Estimates for ideal, clean interfaces

Compound  Theory  Remark  Work of separation W_sep [J m-2]
Pnma SrNbO3(010) on F-43m InP(100)  ML-estimated r²SCAN+rVV10  this method failed a lab check: work of separation  1.68
Fd-3m ZrW2(111) on P63/mmc ZrNi3(0001)  ML-estimated r²SCAN+rVV10  -  5.02